Estimates from a network trained on simulations for known or invented materials.

Calculations on Si₀.₂₉Te₀.₄₄Se₀.₂₇ glass with ML-r2SCAN+rVV10 (remark: a learned potential made the glass) yield a tensile modulus of 14.8 GPa.
With ML-r2SCAN+rVV10, we obtain for Al₀.₅₁Zr₀.₃₅Hf₀.₁₄O₁.₇₄₅ glass (remark: a learned potential made the glass) a tensile modulus of 148 GPa.
Calculations on W₀.₂₂C₀.₀₄H₀.₇₄ glass (mass density 2.215 g cm⁻³) with ML-r2SCAN+rVV10 (remark: a learned potential made the glass) yield a tensile modulus of 175 GPa.
Calculations on aluminum tin oxynitride glass (Sn/(Al+Sn) = 0.47, N/(N+O) = 0.54) with ML-r2SCAN+rVV10 (remark: a learned potential made the glass) yield a tensile modulus of 144 GPa.
Calculations on Si₀.₈Te₀.₂O₂ glass with ML-r2SCAN+rVV10 (remark: a learned potential made the glass) yield a tensile modulus of 58 GPa.
With ML-r2SCAN+rVV10, we obtain for Ge₀.₁₂As₀.₁Se₀.₇₈ glass (remark: a learned potential made the glass) a tensile modulus of 12.8 GPa.
Calculations on Sn₀.₄In₀.₃₉Zn₀.₁₂Hf₀.₀₉O₁.₆₈₅ glass with ML-r2SCAN+rVV10 (remark: a learned potential made the glass) yield a tensile modulus of 119 GPa.
Calculations on nickel-iron-phosphorus metallic glass (65 at.% Ni, 21 at.% Fe and 14 at.% P) with ML-r2SCAN (remark: a learned potential made the glass; the modulus is about 15% above a fully relaxed glass's) yield a tensile modulus of 124 GPa.
Calculations on Zr₀.₆₈Pb₀.₂₄Ge₀.₀₈O₁.₇₆ glass with ML-r2SCAN+rVV10 (remark: a learned potential made the glass) yield a tensile modulus of 89 GPa.
With ML-r2SCAN+rVV10, we obtain for C-H glass (37 at.% H, balance C, mass density 2.788 g cm⁻³) (remark: a learned potential made the glass) a tensile modulus of 552 GPa.
Calculations on silicon boron oxynitride glass (B/(Si+B) = 0.38, N/(N+O) = 0.59) with ML-r2SCAN+rVV10 (remark: a learned potential made the glass) yield a tensile modulus of 142 GPa.
Calculations on amorphous Si83H8N9 at 2.337 g/cm³ with ML-r2SCAN+rVV10 (remark: a learned potential made the glass) yield a tensile modulus of 115 GPa.